All values below are estimates from a machine-learned model of what the named method would give, not calculations or measurements. Some random noise has been added.

In surrogate r2SCAN meta-GGA, the dopant segregation energy (best interface site relative to the semiconductor interior, negative if the interface is preferred) associated with the amorphous Dy2O3/SiGe(001) interface with the Pt interstitial (remark: an idealized interface; a learned potential made the glass) is -1.6 eV.
Within surrogate r2SCAN meta-GGA, the segregation energy for the PtGe/Si(001) interface with Ni at an interstitial site (remark: an idealized interface) comes to -1.3 eV.
The value we adopt for the surrogate r2SCAN meta-GGA segregation energy (energy change on moving the dopant from inside the semiconductor to its most stable interface site) of one W atom in an interstitial position at an interface site in the Hf5Ge3 (Mn5Si3 type)/Si(111) stack (remark: an idealized interface) is -2.8 eV.
For a system consisting of the P_Si substitutional defect at the plane of contact between YPd3 and Si(001) (remark: an idealized interface), the surrogate r2SCAN meta-GGA minimum segregation energy (interface minus semiconductor interior, at the most favourable site) is -0.8 eV.
For Be at a site normally held by Ge sitting between the Ni3Ge film and the Ge(111) surface (remark: an idealized interface), surrogate r2SCAN meta-GGA gives the best-site segregation energy (interface minus semiconductor interior) as about -0.5 eV.
Within the surrogate r2SCAN meta-GGA approximation, the segregation energy (energy change on moving the dopant from inside the semiconductor to its most stable interface site) for an interface between amorphous Zr0.8Sc0.2O1.9 and Ge(001) containing the Ta interstitial (remark: an idealized interface; a learned potential made the glass) takes the value -5.38 eV.
For the segregation energy per atom (most stable interface position minus a position inside the semiconductor) of the Mg-on-Si substitution located at the Si(001)/V2B3 boundary (remark: an idealized interface), surrogate r2SCAN meta-GGA yields -3.3 eV.
